Task: estimate the ML-r²SCAN result for Ir and In on each other's sites in Ir2In3 in Immm (charge: 0).
Answer: close anti-site pair energy 2.0 eV

Q: What does ML-r2SCAN+rVV10 give for the S–Te antisite pair in Ge2TeS in P21/m (charge: 0)?
A: The close anti-site pair energy is -0.1 eV.

Q: What does ML-r2SCAN+U give for the O–Ni antisite pair in Ce7Ni2O16 in Cmmm (charge: 0)?
A: The close anti-site pair energy is 4.3 eV.

Task: estimate the ML-r²SCAN result for Y and Ga on each other's sites in GaYN2 in P-4m2 (charge: 0).
Answer: close anti-site pair energy 0.7 eV

Task: estimate the ML-r²SCAN result for the Sr–Si antisite pair in SrSiN2 in Pna21 (charge: 0).
Answer: close anti-site pair energy 6.9 eV

Task: estimate the ML-r²SCAN result for Zr and Ni on each other's sites in PrNiZr4 in Cmcm (charge: 0).
Answer: close anti-site pair energy 1.5 eV

Q: What does ML-r²SCAN give for the Al–Ga antisite pair in GaAl2As3 in Cc (charge: 0)?
A: The close anti-site pair energy is 0.0 eV.

Q: What does ML-r²SCAN give for the Cs–Li antisite pair in CsLiTe in P4/nmm (charge: 0)?
A: The close anti-site pair energy is 2.3 eV.

Task: estimate the ML-r²SCAN result for Ta and Ti on each other's sites in Ti5Ta3 in P63/mcm (charge: 0).
Answer: close anti-site pair energy 0.0 eV

Task: estimate the ML-r²SCAN result for Hg and I on each other's sites in HgI2O6 in P-31m (charge: 0).
Answer: close anti-site pair energy 2.1 eV

Task: estimate the ML-r²SCAN result for the Y–Zr antisite pair in ZrYC2 in P4/mmm (charge: 0).
Answer: close anti-site pair energy -0.1 eV

Q: What does ML-r²SCAN give for the Ge–Zr antisite pair in CaZrGeO5 in P-1 (charge: 0)?
A: The close anti-site pair energy is 1.5 eV.